Surrogate-model predictions

Crystal & Symmetry & System & Functional & Complex binding energy for Cu$_{Hf}$[−1] + O$_{i}$[0] ⇌ (Cu$_{Hf}$-O$_{i}$)[−1] (isolated defects minus complex) [eV] \\
\hline
monoclinic HfO2 & P21/c & Cu on Hf's site next to interstitial O & ML-predicted DFT-HSE06 & 1.13 \\